Estimated by a model fitted to DFT

## monoclinic HfO2 [P21/c], interstitial N next to interstitial vanadium (V, which isn't a vacancy)
ML-predicted HSE06 results
remark: shallow levels aren't counted
charge-state transition level (−3/−2) referenced to the VBM: 4.95 eV

## monoclinic ordered Hf0.5Zr0.5O2 [Pc, #7], N_i diffusion, ordered ferroelectric, q = -1
ML-predicted r2SCAN results
migration barrier: 1.07 eV

## monoclinic ZrO2 [P21/c], In on Zr's site next to Mg on Zr's site
estimated HSE06 results
complex binding energy (isolated defects minus complex) for In_Zr′ + Mg_Zr• -> (In_Zr-Mg_Zr)×: 0.82 eV

## diamond-cubic germanium [Fd-3m, #227], Pt–As complex (Pt_Ge–As_Ge)
ML-HSE06 results
complex binding energy (isolated defects minus complex) for neutral defects: 0.92 eV

## 3C-SiC [F-43m], Ga on C's site next to a vacancy of C
ML-HSE06 results
remark: shallow levels aren't counted
charge-state transition level (−1/0) under the CBM: 0.13 eV

## zinc-blende InP [F-43m], C on In's site next to Cl on P's site
surrogate HSE06 results
remark: shallow levels aren't counted
charge-state transition level (−1/0) referenced to the VBM: 1.3 eV

## cubic calcium fluoride (CaF2) [Fm-3m, #225], Re_i diffusion, fluorite-type, q = +1
surrogate r2SCAN results
migration barrier: 1.91 eV

## alpha-quartz germanium dioxide [P3121, #152], N–H complex (N_i–H_i)
surrogate HSE06 results
complex binding energy (isolated defects minus complex) for neutral defects: 4.37 eV

## wurtzite ZnO [P63mc], As on Zn's site next to Ga on Zn's site
ML-estimated HSE06 results
complex binding energy (isolated defects minus complex) for As_Zn•• + Ga_Zn• -> (As_Zn-Ga_Zn)•••: -0.91 eV

## 2H-aluminum nitride, Na–vacancy complex (Na_i–V_Al)
ML-estimated HSE06 results
complex binding energy (isolated defects minus complex) for neutral defects: 5.89 eV

## wurtzite beryllium oxide [P63mc, #186], H–C complex (H_i–C_O)
surrogate HSE06 results
complex binding energy (isolated defects minus complex) for EF at the CBM: -0.8 eV

## wurtzite gallium nitride [P63mc, #186], N–Li complex (N_i–Li_Ga)
estimated HSE06 results
remark: shallow levels aren't counted
charge-state transition level (−1/0) referenced to the VBM: 1.58 eV

## diamond cubic silicon, Zn–O complex (Zn_Si–O_Si)
surrogate HSE06 results
remark: shallow levels aren't counted
charge-state transition level (−1/0) under the CBM: 0.05 eV

## cubic yttrium oxide [Ia-3, #206], O–B complex (O_i–B_Y)
estimated HSE06 results
complex binding energy (isolated defects minus complex) for B_Y× + O_i× -> (B_Y-O_i)×: 0.61 eV

## cubic diamond (carbon), Ti-vacancy complex (V_C–Ti_C)
ML-HSE06 results
complex binding energy (isolated defects minus complex) for Ti_C× + V_C• -> (Ti_C-V_C)•: 6.93 eV

## zinc-blende AlAs [F-43m], Mo on Al's site next to interstitial Cu
estimated HSE06 results
remark: shallow levels aren't counted
charge-state transition level (+1/+2) referenced to the VBM: 0.77 eV